Estimates, from a fitted model

# ML-estimated highest phonon frequency [cm⁻¹]
Na2B3GaO8 (Fd-3m, #227) 1361
BaInSe3 240
Ti3Zn2IN5 799
Na3As0.9Sb0.1Se3 266
Sr2Al4Ga2H2C5 1461
Ba3Eu3V5Se12S8 427
Sr2HgTeO6 740
Ni2CoWO6 793
RbLaGe2O6 881
TiFeBi0.68Dy0.32PbO6 726
In4C3 600
Na2Mn2S3O12 1249
K2PtY2 188
Mn0.7Cr0.3BiO3 657
TaMnSe0.19S2.81 391
CsSnH3 1560
SrRe0.7Mn0.3O3 749
Na2W2Zn2O9 899
Co3Cu2S2 399
Tl2GePdS4 428
Lu0.8Zr0.2H1.96N0.02 1390
Al3AsP2 442
GdFe3(BiO3)4 663
Cs3NiAsS5 467
Ni2CrAsO6 820
Cr0.97Yb0.03H3 1848
zinc metagermanate 715
Ba5Al2Sb6 260
PC12 1582
YGaPd 206
P-3m1 As2Pd3S8 485
Na2TiH6 (P-3m1, #164) 1780